Surrogate-model predictions

Compound  Method  Remark  Ideal work of separation [J m-2]
Fm-3m NaF(100) on R-3m RbTbSe2(0001)  estimated r2SCAN+rVV10  -  0.15
Fd-3m TiW(111) [bcc (111)] on Pnma BaSi2O5(100)  estimated r2SCAN+rVV10  this method failed a lab check: work of separation  1.31